Surrogate-model predictions for materials that may not exist (not simulated directly)

Pt3Ta2Se8 in Pbam, orthorhombic, tantalum-site titanium, in the growth that favours it most; ML-r2SCAN with HSE06 band edges (remark: further charges may be stable); formation energy with Fermi level in mid gap 0.37 eV
In4CdSc4CO6 in Pm-3m, cubic; ML-r2SCAN; estimated band gap 0.00 eV
chalcopyrite CuBTe2, boron-site silicon; ML-HSE06 (remark: further charges may be stable); transition level above valence band (+1/0) 1.01 eV
BiDyTe in P4/nmm, tetragonal, dysprosium–tellurium anti-site defect pair, charge: 0; ML-r2SCAN+rVV10; energy to exchange two nearby atoms 5.41 eV
Ac5Ge8 in C2/c, monoclinic; ML-HSE06; estimated band gap 0.00 eV
VAl3 in I4/mmm; ML-r2SCAN (remark: without LO-TO splitting); highest zone-center phonon 393 cm-1
HfSiS contact to 1L-SnS2; ML-r2SCAN+rVV10; unrelaxed work of separation 0.24 J/m²
BeCo3Si4 in R3, rhombohedral; ML-r2SCAN; bulk modulus 212 GPa
amorphous SiO2/HfO2 interface modified by an oxide layer of 50 at.% Y and 50 at.% P on a cation basis; ML-r2SCAN (remark: a learned potential made the glass; this method failed a lab check; the HfO2 is largely crystalline); threshold shift -0.328 V
V2TiBaO8 in C2/m, monoclinic; ML-r2SCAN; static dielectric constant 21.2
InN3H9Cl3 in P-1, triclinic; ML-r2SCAN+rVV10; bulk modulus 19.2 GPa
Ti7Y2O2 in R-3m, rhombohedral; ML-r2SCAN; formation energy -1.05 eV/atom
ZnO (000-1)–Lu interface; ML-r2SCAN; interface energy -7.10 J/m²
Ni7Ge3 in C2/m, monoclinic, nickel–germanium anti-site defect pair, charge: 0; ML-r2SCAN; energy to exchange two nearby atoms 1.22 eV
MgLi6Te4 in Cmcm, orthorhombic; ML-r2SCAN, quasi-harmonic to first order; mean linear thermal expansion at 300 K by r2SCAN 25.2 10⁻⁶/K
Ca3Ti/HfSiO4 gate stack; ML-r2SCAN (remark: a learned potential made the glass); unrelaxed work of separation 2.95 J/m²
Ag2ZnSiS4 in I-4, Si vacancy; ML-r2SCAN with HSE06 band edges (remark: further charges may be stable); transition level above valence band (+1/0) 0.95 eV
HgAl6Mg2Se12 in P1, triclinic; ML-r2SCAN; electronic permittivity by r2SCAN 5.47
Pb(111) on MoO3(100) (molybdite structure); ML-r2SCAN+rVV10 (remark: this method failed a lab check); work of separation 0.58 J/m²
HfGeO4 in I41/a, (110) surface; ML-r2SCAN; surface energy 1.73 J/m2
C30H38N4O6S2 in P-1, triclinic; ML-r2SCAN+rVV10; electron effective mass 7.6 m_e
trigonal ZrS2 (0001)/orthorhombic PbO (100) stack; ML-r2SCAN+rVV10 (remark: this method failed a lab check); work of separation 0.30 J/m²
P42/mnm TaO2(100) on P2/c InNbO4(010); ML-r2SCAN+rVV10 (remark: this method failed a lab check); work of separation 1.49 J/m²
BaSrHgGe in P4/nmm, Ge on Ba's site; ML-DD-RSH-CAM (remark: further charges may be stable); transition level above valence band (+1/0) 0.05 eV
SrBAlGeO6 in R3, rhombohedral; ML-r2SCAN; formation energy -2.70 eV/atom
K2PtC4N4Br2 in C2/c, monoclinic; ML-r2SCAN; electron effective mass 1.53 m_e
Si (001)–ZrIr3 interface, with Bi segregated at the interface; ML-r2SCAN with HSE06 band edges (remark: this method failed a lab check); electron barrier 0.42 eV
Pb2Sr2AlF12 in P-1, at 300 K; ML-r2SCAN; isotopically pure lattice thermal conductivity 0.93 W/(m K)
Pnnm NiSb2(010) on F-43m GaN(110); ML-r2SCAN+rVV10 (remark: this method failed a lab check); work of separation 1.15 J/m²
amorphous Si-Zr-Ca-O (cation ratio Si:Zr:Ca = 74:17:9); ML-r2SCAN+rVV10 (remark: a learned potential made the glass); formation energy -3.11 eV/atom
RuO2 (110) contact to 1L-InSe; ML-r2SCAN+rVV10; unrelaxed work of separation 0.35 J/m²
AuSmGe in P63mc, hexagonal, (10-10) surface plane; ML-r2SCAN; adsorption energy of F by r2SCAN -2.95 eV